compound & symmetry & theory & shear modulus G [GPa] \\
\hline
rhombohedral Mo2VC2 & R-3m, no. 166 & ML-r2SCAN meta-GGA & 131 \\
orthorhombic GaScS3 & Pnma, no. 62 & ML-r2SCAN meta-GGA & 20 \\